These calculated values have been blurred a little, so none is exact.

The value we adopt for the approximate DFT-HSE06 binding energy (positive if they attract) (Fermi level at mid-gap) of the As_Si–B_Si center in 4H-SiC (P63mc) is about 0.72 eV.
If approximate DFT-HSE06 is used for the Ge/Si(111) heterostructure with an interfacial Ge or Si atom replaced by P (1.95×10¹⁴ atoms/cm²), the resulting partition energy (inside Ge less inside Si) is about 0.38 eV.
Approximate DFT-r2SCAN puts the lowest energy found relative to the nearest pair (charge 0, 3.9 Å apart) for the N_O–Zr_Sc center in cubic Sc2O3 (Ia-3) at about 0.3 eV.
The conduction offset (film less substrate) obtained with approximate r2SCAN+rVV10 with HSE06 band edges for a Ge(100)/Bi2TeO5(100) heterostructure is 0.52 eV.
Next is a solid solution of sulfur in rhodium at a temperature of 850 K, where approximate DFT-r2SCAN puts the segregation energy at the deepest site at about -2.3 eV.
Based on approximate HSE06 + spin-orbit coupling, the electron barrier from the first layer into the second for the interface of InxAl1−xSb (x = 0.625) with In0.25Al0.4375Ga0.3125Sb on In0.625Al0.375Sb(001) is estimated at about 0.0 eV.
This section concerns the interface of GaAs1−xSbx (x = 0.9375) with AlxGa1−xSb (x = 0.875) on AlSb(110), whose electron barrier from the first layer into the second in approximate HSE06 + spin-orbit coupling is 0.6 eV.
For the Si_Al–Va_Al center in theta-Al2O3 (remark: the host may rearrange around Si_Al–v_Al(-1)), approximate DFT-r2SCAN gives the binding energy (positive if they attract) (Si_Al(+1) + v_Al(-2) → Si_Al–v_Al(-1)) as 1.12 eV.
